{"compound": "triclinic O5 Pb3 Zr1", "space_group": "No. 2", "system": "300 K", "method": "ML-r2SCAN", "phonon thermal conductivity κph in grains of size 100 nm [W/m-K]": 1.38}
{"compound": "trigonal Ge3 Se1 Te2", "space_group": "No. 156", "system": "300 K", "method": "ML-r²SCAN+rVV10", "phonon thermal conductivity κph in grains of size 100 nm [W/m-K]": 1.78}
{"compound": "La2CdS4", "space_group": "I-42d", "system": "at 300 K", "method": "ML-r²SCAN+rVV10", "phonon thermal conductivity κph in grains of size 100 nm [W/m-K]": 1.05}
{"compound": "tetragonal Ag1 Al1 Mg2 S4", "space_group": "No. 121", "system": "300 K", "method": "ML-r2SCAN", "phonon thermal conductivity κph in grains of size 100 nm [W/m-K]": 2.14}
{"compound": "orthorhombic Bi2 O1 S2", "space_group": "No. 62", "system": "300 K", "method": "ML-r2SCAN", "phonon thermal conductivity κph in grains of size 100 nm [W/m-K]": 1.24}
{"compound": "monoclinic B4 O6 Sc2 Te3", "space_group": "No. 5", "system": "300 K", "method": "ML-r2SCAN", "phonon thermal conductivity κph in grains of size 100 nm [W/m-K]": 3.15}
{"compound": "LiPtO(PO4)", "space_group": "C2/c", "system": "at 300 K", "method": "ML-r2SCAN", "phonon thermal conductivity κph in grains of size 100 nm [W/m-K]": 4.4}
{"compound": "orthorhombic Br4 Mg1 Na2", "space_group": "No. 62", "system": "300 K", "method": "ML-r²SCAN+rVV10", "phonon thermal conductivity κph in grains of size 100 nm [W/m-K]": 0.62}
{"compound": "orthorhombic Al1 As1 Te1", "space_group": "No. 62", "system": "300 K", "method": "ML-r²SCAN+rVV10", "phonon thermal conductivity κph in grains of size 100 nm [W/m-K]": 4.30}
{"compound": "monoclinic Co2 Mn3 O8", "space_group": "No. 12", "system": "300 K", "method": "ML-r²SCAN+U", "phonon thermal conductivity κph in grains of size 100 nm [W/m-K]": 11.2}
{"compound": "orthorhombic Cu1 Ga1 Te4 Zn2", "space_group": "No. 17", "system": "300 K", "method": "ML-r²SCAN+rVV10", "phonon thermal conductivity κph in grains of size 100 nm [W/m-K]": 4.00}
{"compound": "monoclinic Hf1 Mn2 O8 Pt1", "space_group": "No. 11", "system": "300 K", "method": "ML-r²SCAN+rVV10", "phonon thermal conductivity κph in grains of size 100 nm [W/m-K]": 7.4}
{"compound": "Li2Ta2OSF8", "space_group": "P4/n", "system": "at 300 K", "method": "ML-r2SCAN", "phonon thermal conductivity κph in grains of size 100 nm [W/m-K]": 1.34}
{"compound": "monoclinic Cr5 K1 O8", "space_group": "No. 12", "system": "300 K", "method": "ML-r2SCAN", "phonon thermal conductivity κph in grains of size 100 nm [W/m-K]": 8.8}
{"compound": "tetragonal Cu2 Li1 Sb1 Se4", "space_group": "No. 121", "system": "300 K", "method": "ML-r2SCAN", "phonon thermal conductivity κph in grains of size 100 nm [W/m-K]": 1.97}
{"compound": "tetragonal TlInTe2 (thallium indium telluride)", "space_group": "No. 140", "system": "300 K", "method": "ML-r2SCAN", "phonon thermal conductivity κph in grains of size 100 nm [W/m-K]": 0.51}